Estimated by a model fitted to DFT

With surrogate r2SCAN, we obtain for S_int in charge state 0 in polar orthorhombic HfO2 a migration barrier of 0.93 eV.

Calculations on Ta_i^0 in ZrSiO4 (zircon-type) with ML-predicted HSE06 yield a long-range migration barrier of 0.7 eV.